Estimates for ideal, clean interfaces

Pm-3m KMnF3(111) on Pnnm FeAs2(001) by ML-r2SCAN+rVV10 → W_sep 0.97 J m-2
Fm-3m Xe(100) on R-3m B(10-11) by ML-r2SCAN+rVV10 → W_sep 0.27 J m-2
orthorhombic Nb2B3(010) on an orthorhombic SrCaSi(100) substrate by ML-r2SCAN+rVV10 (remark: this method failed a lab check: work of separation) → W_sep 1.46 J m-2
Cmce Ga(111) on Pmn21 WTe2(001) by ML-r2SCAN+rVV10 → W_sep 0.57 J m-2
tetragonal SrCu2O2(100) on an orthorhombic GdGaO3(110) substrate by ML-r2SCAN+rVV10 → W_sep 1.68 J m-2
cubic LaMg(111) on a hexagonal V2GaC(0001) substrate by ML-r2SCAN+rVV10 → W_sep 2.82 J m-2
monoclinic LiTa3O8(110) on a cubic Cu2O(110) substrate by ML-r2SCAN+rVV10 → W_sep 0.8 J m-2
cubic MgO(100) on a cubic CrN(100) substrate by ML-r2SCAN+rVV10 → W_sep 3.11 J m-2